Estimated by a model fitted to DFT

crystal, functional, remark, result
Zr₅Te₆(112̄0) on BeTe(110), ML-r²SCAN+rVV10, this method failed a lab check: work of separation, separation work 0.59 J/m^2
CaZrO₃(001)–La(001) interface, ML-r²SCAN+rVV10, this method failed a lab check: a work of adhesion's change between two substrates, ideal work of separation (W_sep) 1.37 J/m^2
Ta₂GaC(0001) on Hf₅Ge₃(101̄0), ML-r²SCAN+rVV10, -, separation work 4.48 J/m^2
Pt(111) on SrCO₃(101), ML-r²SCAN+rVV10, this method failed a lab check: work of separation, separation work 0.67 J/m^2